Estimates, from a fitted model

compound | ML-estimated band gap [eV]
ZnSb₀.₁Bi₁.₉Se₄ = 0.81
BaNi₀.₂Pd₀.₈I₄O₁₂ = 1.91
Sn₀.₉Pb₀.₁Te = 0.15
Cl6K2W = 1.78
Na3MoClS4 = 2.75
RbBiO₃ = 2.26
BaNbO2P = 1.02
Cs₃Sb₂Br₅.₂₈I₃.₇₂ = 2.24